Machine-learning estimates, not calculations

zinc-blende GaSb, Sb on Ga's site next to interstitial Fe by ML-HSE06 (remark: shallow levels aren't counted) -> +1/0 level, VBM-referenced 0.48 eV
beta-Ga2O3 (C2/m), substitutional Y on the Ga sublattice beside an In_Ga substitution by surrogate HSE06 -> association energy for In_Ga(0) + Y_Ga(0) → In_Ga–Y_Ga(0) -0.02 eV
monoclinic HfO2, Si_O substitutional defect adjacent to Y substituting for Hf by ML-estimated HSE06 -> binding energy (positive if they attract) (Si_O(+6) + Y_Hf(-1) → Si_O–Y_Hf(+5)) 1.67 eV
wurtzite AlN, Be_i defect and the Nb-on-Al substitution on neighbouring sites by ML-HSE06 -> binding energy of the complex formed via Nb_Al(-1) + Be_i(0) → Nb_Al–Be_i(-1) 1.36 eV
wurtzite GaN (P63mc), complex of a N vacancy and a K_i interstitial by ML-HSE06 (remark: shallow levels aren't counted) -> transition level above valence band (+2/+1) 2.35 eV
SiC (P63mc), lithium migration by the vacancy mechanism, 4H, on Si's site, paired with a vacancy of Si, charge -2 by estimated r2SCAN -> migration barrier 3.54 eV
θ-Al2O3 (C2/m), nearest-neighbour pair of the Mn_Al substitutional defect and Ta at a site normally held by Al by ML-estimated HSE06 (remark: shallow levels aren't counted) -> energy of the +2/+1 transition above the valence band top 2.04 eV
HfZrO4 (Pc), I at a site normally held by O with one Mn atom in place of a host Hf atom as its nearest neighbour, an ordered alloy by surrogate HSE06 -> binding energy (positive if they attract) (I_O(+1) + Mn_Hf(+1) → I_O–Mn_Hf(+2)) 1.36 eV
hexagonal La2O3, Mg atom occupying a La site next to Zn in place of one La atom by ML-predicted HSE06 -> reaction energy gain for Mg_La(-1) + Zn_La(-3) → Mg_La–Zn_La(-4) 0.01 eV
m-ZrO2, first-neighbour pair formed by a single Ga atom replacing Zr and an extra N atom between lattice sites by ML-predicted HSE06 (remark: shallow levels aren't counted) -> 0/-2 ionization level above the VBM 2.94 eV
hafnon (HfSiO4), substitutional As on the O sublattice paired with Sn in place of one Hf atom by ML-estimated HSE06 -> binding energy with the Fermi level at the valence band's top 0.4 eV
tetragonal rutile SnO2, Si on Sn's site next to a vacancy of Sn by ML-HSE06 -> defect-pair binding energy for Si_Sn(0) + v_Sn(-4) → Si_Sn–v_Sn(-4) 0.82 eV
zinc-blende GaAs, complex of As at a Ga site and Sr substituting for Ga by ML-predicted HSE06 (remark: shallow levels aren't counted) -> E(+1/0) − E_VBM 0.82 eV
zinc-blende SiGe (F-43m), substitutional P on the Si site paired with the Fe interstitial at nearest-neighbour distance, an ordered alloy by ML-estimated HSE06 -> binding energy in the neutral charge state 0.04 eV
α-quartz SiO2, interstitial F next to interstitial N by ML-HSE06 (remark: shallow levels aren't counted) -> location of ε(0/-1) above the valence band edge 4.68 eV
InGaZnO4 (P2/m), Li atom at an interstitial site beside substitutional Mg on the Ga sublattice, an ordered alloy by estimated HSE06 -> binding energy (positive if they attract) (Mg_Ga(0) + Li_i(+1) → Mg_Ga–Li_i(+1)) 0.13 eV